Estimated by a model fitted to DFT

ML-estimated r2SCAN run on anatase titanium dioxide, interstitial Cr diffusion, q=+1 finished: migration barrier = 0.81 eV
surrogate HSE06 run on ZrO2 in P21/c, B migration by the vacancy mechanism, monoclinic, on Zr's site, paired with a vacancy of Zr, charge -5 finished: migration barrier = 2.55 eV
ML-r2SCAN run on rhombohedral lanthanum aluminate, interstitial Pd diffusion, q=0 finished: migration barrier = 1.12 eV
ML-r2SCAN run on fcc rhodium, interstitial He diffusion finished: migration barrier = 0.23 eV
surrogate HSE06 run on diamond-cubic germanium, interstitial Au diffusion, q=+1 finished: migration barrier = 0.17 eV
estimated HSE06 run on diamond-cubic silicon, diffusion of the Ag_Si-V_Si complex, q=-1 finished: migration barrier = 2 eV
surrogate HSE06 run on diamond-cubic carbon, diffusion of the Ca_C-V_C complex, q=+2 finished: migration barrier = 8.39 eV
surrogate r2SCAN run on zinc blende cadmium telluride, interstitial Mo diffusion, q=0 finished: migration barrier = 0.71 eV
ML-HSE06 run on 4H-silicon carbide, diffusion of the Cu_C-V_C complex, q=0 finished: migration barrier = 3.8 eV
ML-predicted r2SCAN run on θ-alumina, diffusion of the P_Al-V_Al complex, q=-1 finished: migration barrier = 3.68 eV
ML-estimated HSE06 run on β-gallium oxide, diffusion of the Ba_Ga-V_Ga complex, q=-4 finished: migration barrier = 2.46 eV
estimated r2SCAN run on zinc blende ZnSe, interstitial Zr diffusion, q=+2 finished: migration barrier = 1.39 eV